Machine-learning estimates, not calculations

We ran ML-predicted r2SCAN+rVV10 on PtIn₂(111) on a FeSn(101̄0) substrate and found that its W_sep is 1.5 J m⁻².
We ran ML-predicted r2SCAN+rVV10 on ZrTe₂(0001) on a LaMg₃(111) substrate and found that its W_sep is 1.37 J m⁻².
We ran ML-predicted r2SCAN+rVV10 on YGe₃(021) on a Si(110) substrate (remark: this method failed a lab check: work of separation) and found that its W_sep is 2.05 J m⁻².
When Ru(0001) on HfO2(100) (polar orthorhombic hafnia structure) is calculated with ML-predicted r2SCAN+rVV10 (remark: this method failed a lab check: a work of adhesion's change between two substrates), the W_sep is 1.55 J m⁻².
When YSi(111) on a RhTe(101̄0) substrate is calculated with ML-predicted r2SCAN+rVV10, the W_sep is 1.63 J m⁻².
We ran ML-predicted r2SCAN+rVV10 on CrO₂(100) on a DyCl₃(010) substrate (remark: this method failed a lab check: work of separation) and found that its W_sep is 0.45 J m⁻².
When NdGa₂(0001) on a TaIrTe₄(001) substrate is calculated with ML-predicted r2SCAN+rVV10, the W_sep is 1.52 J m⁻².
We ran ML-predicted r2SCAN+rVV10 on Ir₃Si(001) on a HfS₂(0001) substrate (remark: this method failed a lab check: work of separation) and found that its W_sep is 1.24 J m⁻².
When CaCN₂(011̄2) on a Sm₂O₂S(0001) substrate is calculated with ML-predicted r2SCAN+rVV10, the W_sep is 0.81 J m⁻².
We ran ML-predicted r2SCAN+rVV10 on MoP₂(010) on an InOF(100) substrate (remark: this method failed a lab check: work of separation) and found that its W_sep is 1.39 J m⁻².
We ran ML-predicted r2SCAN+rVV10 on CsAu(110) on a cubic CdSe(100) substrate and found that its W_sep is 0.66 J m⁻².
We ran ML-predicted r2SCAN+rVV10 on NbAs₂(001) on an AuZn(100) substrate and found that its W_sep is 2.5 J m⁻².
When Hf₂Si(001) on a SrPd₅(0001) substrate is calculated with ML-predicted r2SCAN+rVV10, the W_sep is 5.02 J m⁻².
We ran ML-predicted r2SCAN+rVV10 on α-W(100) on a Nb₃Te₄(101̄0) substrate and found that its W_sep is 2.83 J m⁻².
When TbMg(100) on a Cr₃C₂(001) substrate is calculated with ML-predicted r2SCAN+rVV10, the W_sep is 3.67 J m⁻².
When Ti₂InN(101̄0) on a HfSiO₄(110) substrate is calculated with ML-predicted r2SCAN+rVV10 (remark: this method failed a lab check: work of separation), the W_sep is 0.94 J m⁻².